Rough figures, taken from calculations and perturbed at random

wurtzite GaN, complex of O substituting for N and the Zn_Ga substitutional defect at nearest-neighbour separation by approximate HSE06 -> binding energy (positive if they attract) (O_N(+1) + Zn_Ga(-1) → O_N–Zn_Ga(0)) 0.72 eV
beta-Ga2O3 (C2/m), Ca_Ga-Ge_Ga pair by approximate HSE06 -> binding energy (positive if they attract) (Fermi level at the host's own trapped hole's level) 0.17 eV
monoclinic ZrO2, F at a site normally held by O immediately neighbouring one La atom in place of a host Zr atom by approximate HSE06 -> defect-pair binding energy for F_O(+1) + La_Zr(-1) → F_O–La_Zr(0) 0.2 eV
monoclinic HfO2, Cu at an interstitial site in the first coordination shell of one Zr atom in place of a host Hf atom by approximate HSE06 -> binding energy with pair and constituents neutral -0.16 eV